Machine-learning estimates, not calculations

According to ML-estimated r2SCAN+rVV10, tetragonal FePd(101) on a tetragonal TiGa₃(001) substrate has a work of separation of 3.44 J/m².
At the ML-estimated r2SCAN+rVV10 level, tetragonal BaO₂(001) on a TiO₂(112) (I4₁/amd) substrate shows a work of separation of 0.72 J/m².
According to ML-estimated r2SCAN+rVV10, Cmc21 Ca3Ti2O7(110) on Cmc21 Zn2PN3(100) has a work of separation of 1.47 J/m².
At the ML-estimated r2SCAN+rVV10 level, α-Ga(100) on a trigonal HfSe₂(0001) substrate (remark: this method failed a lab check: work of separation) shows a work of separation of 0.44 J/m².
According to ML-estimated r2SCAN+rVV10, orthorhombic AlInN₂(110) [wurtzite (10-10)] on a tetragonal SrMoO₄(101) substrate has a work of separation of 1.11 J/m².
At the ML-estimated r2SCAN+rVV10 level, cubic HfRu(100) on an orthorhombic HfSi₂(001) substrate shows a work of separation of 4.4 J/m².
At the ML-estimated r2SCAN+rVV10 level, Pd(111) bonded to LiCl(001) (remark: this method failed a lab check: a work of adhesion's change between two substrates) shows a work of separation of 0.58 J/m².
At the ML-estimated r2SCAN+rVV10 level, rhombohedral Bi₄Se₃(0001) on a tetragonal AlInAs₂(100) [zincblende (110)] substrate (remark: this method failed a lab check: work of separation) shows a work of separation of 0.33 J/m².
According to ML-estimated r2SCAN+rVV10, R-3 BaSnF6(10-10) on Pnna GeAsSe(001) has a work of separation of 0.23 J/m².
At the ML-estimated r2SCAN+rVV10 level, RuAl(110) bonded to ScN(001) (remark: this method failed its lab check) shows a work of separation of 1.77 J/m².
According to ML-estimated r2SCAN+rVV10, tetragonal FePt(101) on a cubic GaP(110) substrate (remark: this method failed a lab check: work of separation) has a work of separation of 2.24 J/m².
At the ML-estimated r2SCAN+rVV10 level, Pm-3n Mo3Ge(100) on Fdd2 Ag2O3(010) (remark: this method failed a lab check: work of separation) shows a work of separation of 7.55 J/m².
At the ML-estimated r2SCAN+rVV10 level, rhombohedral NaYS₂(0001) on a cubic Ge(100) substrate shows a work of separation of 0.46 J/m².
According to ML-estimated r2SCAN+rVV10, CuAu(101) bonded to LaGaO₃(120) (remark: this method failed a lab check: a work of adhesion's change between two substrates) has a work of separation of 0.94 J/m².
At the ML-estimated r2SCAN+rVV10 level, orthorhombic NiSi(111) on a rhombohedral RbLuO₂(101̄4) substrate (remark: this method failed a lab check: work of separation) shows a work of separation of 1.07 J/m².
At the ML-estimated r2SCAN+rVV10 level, monoclinic TaSe₃(101̄) on a M'-GdTaO₄(010) substrate (remark: this method failed a lab check: work of separation) shows a work of separation of 0.29 J/m².
At the ML-estimated r2SCAN+rVV10 level, cubic Ir(111) on a L10 NbIr(110) substrate shows a work of separation of 5.75 J/m².
At the ML-estimated r2SCAN+rVV10 level, Pnma PbBr2(100) on Fm-3m Rb2PtCl6(100) shows a work of separation of 0.19 J/m².
At the ML-estimated r2SCAN+rVV10 level, cubic V₃Si(110) on a C15 MgCu₂(100) substrate shows a work of separation of 3.66 J/m².
According to ML-estimated r2SCAN+rVV10, P6/mmm HfB2(11-20) on I-43d Bi4Ge3O12(100) (remark: this method failed a lab check: work of separation) has a work of separation of 1.94 J/m².
At the ML-estimated r2SCAN+rVV10 level, fcc Rh(110) on a cubic SrTiO₃(100) substrate (remark: this method failed a lab check: work of separation) shows a work of separation of 1.95 J/m².
According to ML-estimated r2SCAN+rVV10, La(111) bonded to NbC(001) (remark: this method has passed no lab check, and failed one on pairs that react) has a work of separation of 2.46 J/m².
At the ML-estimated r2SCAN+rVV10 level, tetragonal Ta₃B₂(100) on a tetragonal CaMoO₄(112) substrate (remark: this method failed a lab check: work of separation) shows a work of separation of 1.93 J/m².
According to ML-estimated r2SCAN+rVV10, tetragonal Ta₂Ni(110) on a rhombohedral NiTiO₃(0001) substrate (remark: this method failed a lab check: work of separation) has a work of separation of 3.58 J/m².